Machine-learning estimates, not calculations

| crystal | case | functional | remark | ε(+/-) − E$_{v}$ [eV] |
|---|---|---|---|---|
| monoclinic HfO$_{2}$ | substitutional silicon impurity at the hafnium site next to a substitutional arsenic impurity at the hafnium site | ML-HSE06 | shallow levels aren't counted | 3.35 |